formula	space group	functional	result
Ga2C4As2N2H16P7	C2/c	ML-r2SCAN+rVV10	magnetic moment 0.000 μB/atom
Cl4Rb2Zn	P21/m	ML-r2SCAN+rVV10 and r2SCAN	frequency of the most intense IR-active phonon 291 cm-1
CeInPt	P-62m	ML-r2SCAN	maximum local spin magnetic moment μ_spin within a sphere 0.92 μ_B
MnO6Zr2	C2/m	ML-r2SCAN+U	slope of E_g versus pressure 25 meV/GPa